Surrogate-model predictions

At the ML-predicted HSE06 level, the In_Mo-Li_Mo pair in bulk 2H-MoS2 shows an association energy for In_Mo(-1) + Li_Mo(0) → In_Mo–Li_Mo(-1) of 0.76 eV. At the ML-HSE06 level, the Al vacancy as a nearest neighbour of Fe on the Al sublattice in alpha-Al2O3 shows a binding energy for E_F pinned at mid-gap of 0.39 eV. According to ML-predicted HSE06, Nb substituting for In with Hf at a site normally held by In as its nearest neighbour in bixbyite In2O3 has a binding energy (positive if they attract) (Hf_In(+1) + Nb_In(+2) → Hf_In–Nb_In(+3)) of -0.57 eV. According to estimated HSE06, Al on Sn's site next to interstitial C in litharge-type SnO has a complex binding energy for total charge +1 of 1.4 eV. At the estimated HSE06 level, F on O's site next to S on O's site in quartz-type GeO2 shows a complex binding energy, F_O(+1) + S_O(+2) → F_O–S_O(+3) of -0.71 eV. At the ML-HSE06 level, Ta at a site normally held by Hf next to a single Si atom replacing O in monoclinic HfO2 in P21/c shows a pair binding energy at total charge +7 of -1.27 eV. At the surrogate HSE06 level, C on O's site next to Na on Sc's site in C-type Sc2O3 shows a fixed-charge binding energy (q = -2) of 0.21 eV. According to ML-predicted HSE06, Re on Sn's site next to Sb on Sn's site in rutile SnO2 has a binding energy (positive if they attract) (Re_Sn(+3) + Sb_Sn(+1) → Re_Sn–Sb_Sn(+4)) of -1 eV. According to ML-estimated HSE06, the 1NN complex of the Mo_Ga substitutional defect with Ag substituting for Ga in wurtzite GaN in P63mc has a binding energy of the pair in charge state +1 of 1.93 eV. At the surrogate HSE06 level, tellurium replacing a nitrogen atom next to a beryllium atom at an interstitial site in wurtzite AlN in P63mc shows a binding energy (positive if they attract) (Fermi level at the conduction band's bottom) of 0.9 eV. According to surrogate HSE06, the Ga_Zn-Zn_O complex in wurtzite ZnO in P63mc has a binding energy for E_F pinned at the valence band's top of -1.51 eV. According to surrogate HSE06, zinc replacing a silicon atom beside substitutional gold on the silicon sublattice in Si-I has an equilibrium binding energy at the conduction band's bottom of 0.66 eV. At the ML-estimated HSE06 level, an extra H atom between lattice sites paired with the Sc_In substitutional defect at nearest-neighbour distance in In0.5Ga0.5As, with In and Ga in alternate (001) planes (the real alloy is mostly random) shows an equilibrium binding energy at the conduction band's bottom of 0.15 eV. According to ML-HSE06, indium in place of one silicon atom next to an oxygen atom occupying a carbon site in 4H-SiC in P63mc has a binding energy of the pair in charge state -1 of 1.15 eV. At the ML-predicted HSE06 level, the Ti-on-Si substitution and an interstitial K atom on neighbouring sites in β-Si3N4 shows a binding energy with pair and constituents neutral of 2.87 eV. According to ML-estimated HSE06, Cu on Ga's site next to Mg on Ga's site in zinc-blende GaAs has a binding energy for E_F pinned at mid-gap of -0.36 eV. According to ML-estimated HSE06, Cl at a site normally held by N with Y at a site normally held by B as its nearest neighbour in bulk hexagonal BN has a binding energy (positive if they attract) (Cl_N(0) + Y_B(0) → Cl_N–Y_B(0)) of 1.68 eV. At the ML-estimated HSE06 level, the nearest-neighbour pair of one Li atom in place of a host Ga atom and Sb on the Ga sublattice in zinc-blende GaP shows a neutral-state association energy of 3.39 eV. At the estimated HSE06 level, Na substituting for Zr beside Be at a Zr site in monoclinic ZrO2 shows an association energy for Be_Zr(-2) + Na_Zr(-3) → Be_Zr–Na_Zr(-5) of -0.6 eV. According to ML-estimated HSE06, a complex of La at a Zr site and a P atom occupying a Hf site in HfZrO4 in Pc (an ordered alloy) has a Fermi-level-dependent binding energy at the conduction band's bottom of 0.11 eV. At the ML-HSE06 level, In occupying one Al site and one N atom in place of a host As atom side by side in zinc-blende AlAs shows a neutral complex dissociation energy of 0.3 eV. At the surrogate HSE06 level, B substituting for Si adjacent to a single Nb atom replacing Si in α-quartz SiO2 shows a binding energy for E_F pinned at the valence band's top of 0.17 eV. According to ML-HSE06, a Na atom occupying a Ga site beside an Al_Ga substitution in β-Ga2O3 has an energy gain upon Al_Ga(0) + Na_Ga(0) → Al_Ga–Na_Ga(0) of 0.1 eV. At the estimated HSE06 level, Ti on La's site next to Zn on La's site in hexagonal La2O3 shows a binding energy in the neutral charge state of 3.41 eV.